Surrogate-model predictions

ML-r2SCAN+rVV10 predicts that CrB-type TaB(010) on top of L12 NbRh3(110) has a work of separation of 5.78 J/m². ML-r2SCAN+rVV10 gives tetragonal Hf3Te2(001) on top of sillenite-type Bi12GeO20(100) (remark: this method failed a lab check: work of separation) a work of separation of 0.33 J/m². ML-r2SCAN+rVV10 predicts that cubic ScAl3(111) on top of orthorhombic MgTi2O5(001) (remark: this method failed a lab check: work of separation) has a work of separation of 1.44 J/m². ML-r2SCAN+rVV10 gives monoclinic Pd5B2(201) on top of body-centered cubic Li(110) a work of separation of 2.69 J/m². ML-r2SCAN+rVV10 predicts that orthorhombic PtO2(010) on top of trigonal Hf2N2S(0001) has a work of separation of 2.34 J/m². ML-r2SCAN+rVV10 gives Ca(001) on Co-ended CoSi(111) (FeSi structure) (remark: this method has passed no lab check, and failed one on pairs that react) a work of separation of 2.39 J/m². ML-r2SCAN+rVV10 predicts that Tl(0001) on TiSi2(111) (C49 structure) (remark: this method has passed no lab check, and failed one on pairs that react) has a work of separation of 1.15 J/m². ML-r2SCAN+rVV10 gives P4/nmm ZrS(001) on P4/nmm TaMoN(001) a work of separation of 0.98 J/m². ML-r2SCAN+rVV10 predicts that orthorhombic NiGe(001) on top of tetragonal BaTe2(112) (remark: this method failed a lab check: work of separation) has a work of separation of 1.04 J/m². ML-r2SCAN+rVV10 gives Fm-3m Ag(100) on Pm-3m YPt3(111) a work of separation of 2.57 J/m². ML-r2SCAN+rVV10 predicts that P-3m1 Co2AlSi2(01-11) on Pm-3m SrTiO3(100) (remark: this method failed a lab check: work of separation) has a work of separation of 2.13 J/m². ML-r2SCAN+rVV10 gives tetragonal TaAs(001) on top of orthorhombic YCuS2(100) (remark: this method failed a lab check: work of separation) a work of separation of 1.84 J/m². ML-r2SCAN+rVV10 predicts that cubic AlP(110) on top of orthorhombic Sr2PdO3(001) has a work of separation of 0.99 J/m². ML-r2SCAN+rVV10 predicts that TiSi2(001) (Fddd) on top of tetragonal LaOF(001) (remark: this method failed a lab check: work of separation) has a work of separation of 1.49 J/m². ML-r2SCAN+rVV10 gives R-3m LiPb(10-11) on Cmc21 Bi2SiO5(100) (remark: this method failed a lab check: work of separation) a work of separation of 1.74 J/m². ML-r2SCAN+rVV10 predicts that orthorhombic Ti6Ge5(010) on top of CaF2-type NiSi2(110) has a work of separation of 2.49 J/m².